Machine-learning estimates, not calculations

According to surrogate HSE06, the 1NN complex of C on the O sublattice with a single Li interstitial in cuprite Cu2O has a binding energy when E_F lies at the conduction band's bottom of 1.07 eV.
According to estimated HSE06, Al on Si's site next to Na on Si's site in beta-SiC (remark: shallow levels aren't counted) has a ε(-2/-3) above the valence band maximum of 1.73 eV.
At the ML-estimated HSE06 level, the silicon vacancy beside the nitrogen vacancy in β-Si3N4 in P63/m (remark: shallow levels aren't counted) shows a +1/0 level relative to the VBM of 0.93 eV.
At the surrogate HSE06 level, Ba at a Zr site next to a Nb atom occupying a Zr site in monoclinic ZrO2 shows a defect-pair binding energy for Ba_Zr(-2) + Nb_Zr(+1) → Ba_Zr–Nb_Zr(-1) of 0.64 eV.
At the estimated HSE06 level, a nearest-neighbor pair of interstitial K and Mn substituting for C in diamond (remark: shallow levels aren't counted) shows a ε(+2/+1) referenced to the valence band edge of 1.36 eV.
At the estimated r2SCAN level, Ti(i)^0 in orthorhombic Si2N2O shows a rate-limiting migration barrier of 0.86 eV.
According to ML-estimated HSE06, the B_Al-Nb_Al pair in 2H-AlN has a binding energy (positive if they attract) (B_Al(0) + Nb_Al(-2) → B_Al–Nb_Al(-2)) of 0.68 eV.
According to ML-HSE06, Pd(i) [+2] in BN in F-43m (zinc-blende) has a migration energy of 2.15 eV.